Neither calculated nor measured, every value below is a machine-learned model's estimate of what the named method would find. Some random noise has been added.

[surrogate HSE06] The pair binding strength (energy by which the neutral pair lies below its separate neutral constituents) for the Na_Si substitutional defect with one Zr atom in place of a host Si atom as its nearest neighbour in Si (Fd-3m) is about 2.33 eV.
What does surrogate HSE06 give for the trap binding energy (last interstitial only, all species neutral, positive if trapped) of one W atom in an interstitial position trapped by a complex of one vacancy and three Te on adjoining lattice sites in germanium? about 2.0 eV.
For the W-on-Ge substitution as a nearest neighbour of Br at a site normally held by Si in SiGe, ordered as zinc blende (the real alloy is random), the neutral-state binding energy expected from surrogate HSE06 is 1.54 eV.
The predicted total complex binding energy (summed formation energies of the neutral constituents minus that of the neutral cluster) for a monovacancy with one Be and one Bi substituted in its first shell in Ge (Fd-3m), using surrogate HSE06, is about 2.7 eV.
The value we adopt for the surrogate HSE06 interstitial-to-cluster binding energy of one Li atom in an interstitial position held at the vacancy-centred P2V cluster in germanium (remark: all defects neutral) is 1.9 eV.
Turning to a monovacancy with three Sn substituted in its first shell in Si with the Sc_i defect attached, the surrogate HSE06 interstitial detachment energy (cost of moving the added interstitial far from the cluster, all species neutral) amounts to 1.82 eV.
Surrogate HSE06 interstitial detachment energy (cost of moving the added interstitial far from the cluster, all species neutral) for Si containing the C_i defect attached to a vacancy whose nearest neighbours include three Be: about 3.49 eV.
Question: For a single Ag interstitial bound to a vacancy with three N on neighbouring lattice sites in silicon (remark: all defects neutral), what is the interstitial trapping energy in surrogate HSE06? Answer: 3.2 eV.
Using surrogate HSE06, we find that the pairing energy (isolated neutral defects minus neutral pair, positive if bound) for the first-neighbour pair formed by vanadium on the Ge sublattice and one Ni atom in place of a host Si atom in SiGe, ordered as zinc blende (the real alloy is random) is about 2.2 eV.
Surrogate HSE06 predicts the pair binding strength (energy by which the neutral pair lies below its separate neutral constituents) for a single Li atom replacing Si next to substitutional Al on the Si site in SiGe to be 0.61 eV.
Our surrogate HSE06 estimate of the defect-pair binding energy for the first-neighbour pair formed by one O atom in place of a host Ge atom and Mn occupying one Ge site in SiGe (remark: all defects neutral) is about 1.00 eV.
The defect-defect binding energy for Si containing Re at a site normally held by Si and Br substituting for Si as nearest neighbours (remark: all defects neutral), according to surrogate HSE06, is 1.73 eV.
Property: binding energy (separated minus paired, all defects neutral); system: Re on the Ge sublattice and substitutional C on the Si site side by side in SiGe, ordered as zinc blende (the real alloy is random); surrogate HSE06 value: 1.2 eV.
The value we adopt for the surrogate HSE06 total cluster binding energy of the Al2BiV complex in Ge (Fd-3m) (remark: all defects neutral) is about 2.60 eV.
